## hexagonal Fr6TaW3Cl18 (space group P63/mmc)
ML-r2SCAN+rVV10 results
elastic stiffness constant C11: 31 GPa

## tetragonal HfNbTi2 (space group P4/mmm)
ML-DFT-r2SCAN results
elastic stiffness constant C11: 172 GPa

## tetragonal Li2ZnSnTe4 (space group I-4)
ML-r2SCAN+rVV10 and r2SCAN results
elastic stiffness constant C11: 39 GPa

## orthorhombic Co2Ni3Ru3 (space group Pmmm)
ML-DFT-r2SCAN results
elastic stiffness constant C11: 357 GPa

## trigonal Ba3Zn3(WO6)(AsO4)2 (space group P321)
ML-DFT-r2SCAN results
elastic stiffness constant C11: 124 GPa

## AuSi2Cu (space group P4/mmm)
ML-DFT-r2SCAN results
elastic stiffness constant C11: 160 GPa

## cubic La6PtIn (space group Pm-3)
ML-DFT-r2SCAN results
elastic stiffness constant C11: 68 GPa

## Sc2MoO6 (space group P42/mnm)
ML-DFT-r2SCAN results
elastic stiffness constant C11: 247 GPa

## orthorhombic RaCaTlHgGeF5 (space group Pmmn)
ML-DFT-r2SCAN results
elastic stiffness constant C11: 75 GPa

## orthorhombic CoAu2Cu8 (space group Immm)
ML-DFT-r2SCAN results
elastic stiffness constant C11: 211 GPa

## La5Cu5S13 (space group P4/m)
ML-DFT-r2SCAN results
elastic stiffness constant C11: 123 GPa

## tetragonal YSc3Ag4 (space group P4/mmm)
ML-DFT-r2SCAN results
elastic stiffness constant C11: 116 GPa

## Sc2Pt9Sb (space group P4/mmm)
ML-DFT-r2SCAN results
elastic stiffness constant C11: 298 GPa

## MgIrZn2 (space group I4/mmm)
ML-DFT-r2SCAN results
elastic stiffness constant C11: 179 GPa

## tetragonal CaZn2AuSn (space group I4mm)
ML-DFT-r2SCAN results
elastic stiffness constant C11: 99 GPa

## monoclinic Sc3Zn2W6C10 (space group Pm)
ML-DFT-r2SCAN results
elastic stiffness constant C11: 524 GPa

## orthorhombic NdY3Sb4 (space group Cmmm)
ML-r2SCAN+rVV10 results
elastic stiffness constant C11: 133 GPa

## Ba3Rh4Ge2 (space group C2/m)
ML-DFT-r2SCAN results
elastic stiffness constant C11: 92 GPa

## orthorhombic La5Sn6 (space group Cmmm)
ML-DFT-r2SCAN results
elastic stiffness constant C11: 97 GPa

## cubic CaLaTh (space group F-43m)
ML-DFT-r2SCAN results
elastic stiffness constant C11: 52 GPa

## rhombohedral Sr3Ir4Ga (space group R-3m)
ML-DFT-r2SCAN results
elastic stiffness constant C11: 171 GPa

## Ti2H11N3 (space group P4212)
ML-DFT-r2SCAN results
elastic stiffness constant C11: 61 GPa

## orthorhombic ScTa2Ru3 (space group Pccn)
ML-DFT-r2SCAN results
elastic stiffness constant C11: 369 GPa

## tetragonal Zr2VMnB2 (space group P-4m2)
ML-DFT-r2SCAN results
elastic stiffness constant C11: 284 GPa